Surrogate-model predictions

| Compound | Symmetry | Case | Functional | Remark | Result |
|---|---|---|---|---|---|
| monoclinic HfO2 | - | Cr–Sn defect pair (Cr_i–Sn_Hf) | surrogate HSE06 | shallow levels aren't counted | (2+/1+) thermodynamic transition level above the valence band edge 2.8 eV |
| bixbyite In2O3 | Ia-3 | Mg on In's site next to S on O's site | surrogate HSE06 | shallow levels aren't counted | (5+/3+) thermodynamic transition level above the valence band edge 1.1 eV |
| α-Al2O3 | - | P–Li defect pair (PO–LiAl) | surrogate HSE06 | shallow levels aren't counted | (3+/1+) thermodynamic transition level above the valence band edge 2.19 eV |
| 4H-SiC | P63mc | F on C's site next to interstitial C | estimated HSE06 | shallow levels aren't counted | (2+/1+) thermodynamic transition level above the valence band edge 0.13 eV |
| ordered Hf0.5Zr0.5O2 | Pc | Mg–Cd defect pair (MgZr–CdHf), an ordered alloy | estimated HSE06 | shallow levels aren't counted | (1+/0) thermodynamic transition level above the valence band edge 0.61 eV |
| Si | - | Na–S defect pair (Na_i–S_Si) | ML-HSE06 | shallow levels aren't counted | (1+/0) thermodynamic transition level above the valence band edge 1.04 eV |
| AsGa | - | vacancy–Ca defect pair (VAs–CaGa) | ML-estimated HSE06 | shallow levels aren't counted | (0/2-) thermodynamic transition level above the valence band edge 1.07 eV |
| anatase (O2Ti) | - | F–C defect pair (FO–CO) | ML-predicted HSE06 | shallow levels aren't counted | (7+/5+) thermodynamic transition level above the valence band edge 2.17 eV |